Estimates, from a fitted model

Columns: ML-estimated compressional wave velocity [km·s⁻¹]; ML-estimated thermal conductivity k [W/(m K)]; ML-estimated Debye temperature [K]; ML-estimated volume per atom [Å³]
Eu0.96Sr0.04, 2.09 1.19 118 47.6
SrHo2Te4, 3.34 1.17 184 33.7
Mg2Ge0.49Sn0.125Si0.375Bi0.01, 6.3 3.03 474 22.1
Ti2ZnC, 7.0 25.7 541 13.65
Eu2Al2ZnN4, 6.2 6.1 465 13.28
Zn3Bi2, 2.87 1.81 158 25.7
Mn2Fe1.17Co0.83P2, 6.3 3.89 481 11.68
Ti3GaCN, 8.1 18.7 655 12.12